Surrogate-model predictions

compound & theory & remark & W_sep [J/m²] \\
\hline
P63/mmc AuSn(10-11) on P4/mmm BaNb4O6(001) & ML-r2SCAN+rVV10 & - & 1.03 \\
SrAg5(10-10) on HfRu(110) & ML-r2SCAN+rVV10 & - & 2.44 \\
P63/mmc AlTi4N3(0001) on P63/mcm Zr5Si3(10-10) & ML-r2SCAN+rVV10 & - & 4.39 \\
Zr9S2(001) on PdCoO2(01-15) & ML-r2SCAN+rVV10 & - & 4.87 \\
Fm-3m NiSi2(111) on C2/m CoGe(100) & ML-r2SCAN+rVV10 & - & 2.45 \\
Ni2Ge(101) on ZrGe2(021) & ML-r2SCAN+rVV10 & - & 2.71 \\
Bi2Al4O9(001) on Li3P(0001) & ML-r2SCAN+rVV10 & - & 0.97 \\
V6Si5(011) on Ba2ZnSb2(011) & ML-r2SCAN+rVV10 & this method failed a lab check: work of separation & 1.65 \\
FeSn(10-10) on Cd(0001) & ML-r2SCAN+rVV10 & - & 1.34 \\
Cu3Sn(001) on tetragonal GeO2(101) & ML-r2SCAN+rVV10 & this method failed a lab check: work of separation & 0.82 \\
VRh3(110) on ScTaO4(110) & ML-r2SCAN+rVV10 & this method failed a lab check: work of separation & 1.92 \\
Ca3Ti2O7(100) on AlGaAs2(001) [zincblende (100)] & ML-r2SCAN+rVV10 & - & 1.18 \\
CuS(0001) on KF(100) & ML-r2SCAN+rVV10 & this method failed a lab check: work of separation & 0.41 \\
TiB(210) on Ti2AlN(10-10) & ML-r2SCAN+rVV10 & - & 2.22 \\
Pt6Si5(001) on AgInSe2(103) & ML-r2SCAN+rVV10 & this method failed a lab check: work of separation & 1.39 \\
Cu(100) on NbP(101) & ML-r2SCAN+rVV10 & - & 3.09 \\
Cr2AlC(0001) on InF3(01-12) & ML-r2SCAN+rVV10 & this method failed a lab check: work of separation & 2.62 \\
Sb(0001)–BaO(110) interface & ML-r2SCAN+rVV10 & this method failed a lab check: a work of adhesion's change between two substrates & 0.7 \\
LaMg(110) on cubic PbTiO3(110) & ML-r2SCAN+rVV10 & this method failed a lab check: work of separation & 3.17 \\
Ru(10-10) on Nb3B2(110) & ML-r2SCAN+rVV10 & - & 5.72 \\
Ga(010)–BeO(10−10) interface & ML-r2SCAN+rVV10 & this method failed a lab check: a work of adhesion's change between two substrates & 0.37 \\
SrHg(110) on HfSi2(021) & ML-r2SCAN+rVV10 & - & 1.73 \\
I4/mmm MoSi2(110) on Fm-3m Na2O(111) & ML-r2SCAN+rVV10 & this method failed a lab check: work of separation & 0.59 \\
W2C(101) on CrO2(110) & ML-r2SCAN+rVV10 & - & 3.13 \\
Sc2C(01-11) on Pt(100) & ML-r2SCAN+rVV10 & - & 4.64 \\
NiAl(110) on Mg2GeO4(110) & ML-r2SCAN+rVV10 & this method failed a lab check: work of separation & 1.83 \\
YH2(111) on hexagonal Si3N4(0001) & ML-r2SCAN+rVV10 & this method failed a lab check: work of separation & 2.77 \\
PdGe(101) on LaNi2(111) & ML-r2SCAN+rVV10 & - & 2.49 \\
V3Ge(100) on ThRh3(100) & ML-r2SCAN+rVV10 & - & 5.48 \\
Pt2Si(101) on Ho2O2Se(01-11) & ML-r2SCAN+rVV10 & this method failed a lab check: work of separation & 1.09 \\
Pt(111) on BiOI(001) & ML-r2SCAN+rVV10 & this method failed a lab check: work of separation & 0.61 \\
IrGe4(0001) on Sn(110) & ML-r2SCAN+rVV10 & - & 1.69 \\